Estimates, from a fitted model

Columns: ML-estimated thermal conductivity κ [W/(m K)]; ML-estimated enthalpy of formation from the elements [eV/at.]; ML-estimated hardness [GPa]; ML-estimated volume per atom [Å³]
yttrium sesquiselenide | 2.6 -2.1 2.8 27.8
Sn3PtS5 | 1.7 -0.56 2.7 22.1
Cs6Bi4I9Cl9 | 0.22 -1.3 0.55 40.2
Dy2Se4O11 | 1.6 -1.9 3.0 14.64
TmScAs2O8 | 6.7 -2.6 7.6 12.21
Pnma SiAg4S4 | 0.28 -0.38 1.3 20.5
Ba2SbBr7 | 0.35 -1.8 0.70 35.1
Ta2EuSe2S4 | 1.7 -1.4 2.5 22.5